According to ML-r²SCAN, FeCo4Tc2Pt9 intermetallic (space group R3m) has a plasma energy ħω_p of 3.80 eV.